Estimated by a model fitted to DFT

crystal	functional	remark	ideal work of separation [J m⁻²]
Fm-3m Ag(110) grown on Fm-3m TiN(100)	estimated r²SCAN+rVV10	-	1.3
Pm-3m ScAl3(100) on Pm-3m Ti3InN(100)	estimated r²SCAN+rVV10	-	3.7
La(001)/SrHfO3(001) (orthorhombic perovskite type)	estimated r²SCAN+rVV10	this method failed a lab check: a work of adhesion's change between two substrates	1.4
Fm-3m TbAs(100) grown on R-3m Y2C(0001)	estimated r²SCAN+rVV10	-	1.9
Pm-3m YB6(111) grown on Pnma LaInO3(110)	estimated r²SCAN+rVV10	this method failed a lab check: work of separation	2
P-3m1 Ba5Nb4O15(0001) grown on Pmc21 ScAlN2(100) [wurtzite (11-20)]	estimated r²SCAN+rVV10	-	1.1
P63/mcm Hf5Si3(10-11) grown on P63/mcm Hf5Ge3(10-11)	estimated r²SCAN+rVV10	-	3.7
Im-3m Li(100) grown on Pm-3m Ba3SnO(100)	estimated r²SCAN+rVV10	-	1.1
P42/n Ag4SiO4(111) grown on I4/mcm KInTe2(110)	estimated r²SCAN+rVV10	-	0.9
Pm-3m TiRu(110) grown on Pa-3 PtAs2(110)	estimated r²SCAN+rVV10	this method failed a lab check: work of separation	3.5
Im-3m W(100) grown on P4/mmm TiAlN2(110) [rock salt (100)]	estimated r²SCAN+rVV10	-	3.3
Fm-3m Cu(110) grown on P63mc MgTe(11-20)	estimated r²SCAN+rVV10	this method failed a lab check: work of separation	1.2